Surrogate-model predictions

Q: What does ML-predicted hybrid DFT (HSE06) give for a complex of substitutional arsenic on the oxygen site and substitutional tantalum on the hafnium site in baddeleyite-type HfO2?
A: The pairing energy for (As(O)–Ta(Hf))•••••••• from As(O)••••••• + Ta(Hf)• (isolated defects minus complex) is -1.34 eV.

Q: What does ML-predicted hybrid DFT (HSE06) give for a complex of substitutional potassium on the indium site and fluorine in an interstitial position in bixbyite In2O3 (remark: shallow levels aren't counted)?
A: The charge-state transition level (-2/-1) referenced to the VBM is 1.3 eV.

Task: estimate the ML-predicted hybrid DFT (HSE06) result for a complex of a substitutional bismuth atom and potassium in an interstitial position in Ge-I (remark: shallow levels aren't counted).
Answer: charge-state transition level (0/+2) referenced to the VBM 0.62 eV

Task: estimate the ML-estimated hybrid DFT (HSE06) result for Sr on Ga's site next to interstitial F in beta-Ga2O3 (space group C2/m).
Answer: pairing energy for neutral defects (isolated defects minus complex) 1.19 eV